Machine-learning estimates, not calculations

We ran ML-estimated HSE06 on In on Zn's site next to Nb on Zn's site in wurtzite ZnO (space group P63mc) (remark: shallow levels aren't counted) and found that its ε(+3/+4) − E_v is 1.1 eV.
We ran ML-estimated HSE06 on the Te(O)-N(O) complex in corundum (aluminium oxide) (remark: shallow levels aren't counted) and found that its ε(0/+1) − E_v is 2.97 eV.
When Mg on B's site next to interstitial vanadium (V, which isn't a vacancy) in h-BN (space group P63/mmc) is calculated with ML-predicted HSE06 (remark: shallow levels aren't counted), the ε(0/+1) − E_v is 3.54 eV.
We ran estimated HSE06 on Ni on Mo's site next to Sb on Mo's site in 2H-MoS2 (space group P63/mmc) (remark: shallow levels aren't counted) and found that its ε(-3/-2) − E_v is 1.42 eV.